A fitted model's guesses for possibly hypothetical materials (not calculations):

1. Mg4Mn8S9O3 in Cmc21, No. 36, temperature: 300: ML-r²SCAN average LTC at room temperature excluding isotope scattering, from r2SCAN Boltzmann transport calculations 3.5 W/m-K
2. Li14V2O3N6 in P-3, No. 147, evaluated at temperature T = 300 K: ML-r²SCAN k_L (no isotope scattering) 6.3 W/m-K
3. GaGeAs in P3m1, No. 156, evaluated at temperature T = 300 K: ML-r²SCAN+rVV10 k_L (no isotope scattering) 41 W/m-K
4. AgAlS2 in I-42d, at 300 K: ML-r²SCAN k_L (no isotope scattering) 1.09 W/m-K
5. SrGa2As2O in Pmn21, No. 31, temperature: 300: ML-r²SCAN+rVV10 average LTC at room temperature excluding isotope scattering, from r2SCAN Boltzmann transport calculations 6.2 W/m-K
6. CaPO3 in Cmcm, at 300 K: ML-r²SCAN k_L (no isotope scattering) 5.1 W/m-K
7. Ba3SrLi6Ag2Te8 in P-3m1, at 300 K: ML-r²SCAN+rVV10 k_L (no isotope scattering) 1.75 W/m-K
8. Rb3Y(CO3)3 in C2, at 300 K: ML-r²SCAN k_L (no isotope scattering) 0.77 W/m-K